{"compound": "Al₂O", "space_group": "#224", "system": "(221)-oriented surface", "method": "ML-r2SCAN+rVV10", "electron work function [eV]": 4.07}